# Predictions of a model fitted to DFT for possibly hypothetical materials (not calculations)

Task: estimate the ML-DFT-r2SCAN result for tetragonal iron molybdenum oxide Fe2MoO6 (P42/mnm, tetragonal).
Answer: maximum magnetic moment on an individual atom 3.81 μ_B

Q: What does ML-DFT-r2SCAN give for trigonal ruthenium magnesium silicide Ru8Mg2Si (P-3, trigonal)?
A: The maximum magnetic moment on an individual atom is 0.50 μ_B.